Approximate values from a learned model for real and hypothetical materials.

ML-r²SCAN+rVV10 gives cubic Zn₄Se₃O (P4̄3m) an estimated energy gap of 0.8 eV.
ML-r²SCAN+rVV10 gives hexagonal MnSi₂Bi (P6̄m2) an estimated energy gap of 0.0 eV.
ML-r2SCAN gives hexagonal Sc₃RhO (P6₃/mmc) an estimated energy gap of 0.0 eV.
ML-r²SCAN+rVV10 gives rhombohedral C₂₁H₁₈Si (R3m) an estimated energy gap of 3.7 eV.
ML-r2SCAN predicts that orthorhombic Ba₃InN (Amm2) has an estimated energy gap of 0.0 eV.
ML-r2SCAN predicts that Sc3SnN2 (P63/mmc) has an estimated energy gap of 0.0 eV.
ML-r2SCAN gives InBi3Ru4O14 (R-3m) an estimated energy gap of 0.0 eV.
ML-PBEsol gives orthorhombic ScOsH₅ (Cmcm) an estimated energy gap of 1.0 eV.
ML-r2SCAN predicts that La6Y6NiRu10Pt (P4mm) has an estimated energy gap of 0.0 eV.
ML-r2SCAN predicts that triclinic Pb₂HIO₆ (P1) has an estimated energy gap of 3.1 eV.
ML-r2SCAN gives tetragonal Ga₂SiNi₆Au₃ (P4/mmm) an estimated energy gap of 0.0 eV.
ML-r²SCAN+U gives monoclinic NbWO₄ (C2/m) an estimated energy gap of 0.8 eV.